CaAu3Ge2 [C2/m] was studied in ML-r2SCAN, where its reflectance (650 nm) equals 59.4 %. hexagonal NaLa₃SiS₇ [No. 173] was studied in ML-r2SCAN, where its hole mass (along c) equals 2.00 m_e. Cs3KTl2H6 [P-3m1] was studied in ML-r2SCAN+rVV10, where its hole density of states mass equals 0.74 m_e. Within ML-r2SCAN, monoclinic Y₄FeTeS₂ [No. 10] is found to have a density of 5.23 g/cm³. tetragonal SrInBi [No. 129] was studied in ML-r2SCAN+rVV10, where its elastic constant (C44) equals 8.5 GPa. Within ML-r2SCAN, monoclinic Pd₆Au₃In [No. 11] is found to have a Young's modulus of 115 GPa. Within ML-r2SCAN+rVV10, monoclinic SnCl₄·3H₂O [No. 14] is found to have a distance to the next valence band of 0.000 eV. Within ML-r2SCAN, orthorhombic CaSi₂Ge₂N₆O₁₆ [No. 25] (300 K) is found to have a lattice thermal conductivity in 100 nm grains of 1.68 W/(m K). Hf-W-Si-Ti-O glass (cation ratio Hf:W:Si:Ti = 64:19:12:5) was studied in ML-r2SCAN+rVV10 (remark: a learned potential made the glass), where its mean coordination of the cations equals 5.73. Nd2Si2O7 [R32] (at 300 K) was studied in ML-r2SCAN, where its isochoric heat capacity equals 2.11 MJ/(m³ K). hexagonal Sr₃RuIn₃Si₂ [No. 189] was studied in ML-r2SCAN, where its interband ε2 (2 eV) equals 19.7. orthorhombic Ti₂Fe₃Si₂ [No. 31] was studied in ML-r2SCAN, where its mean sound speed equals 4.46 km/s.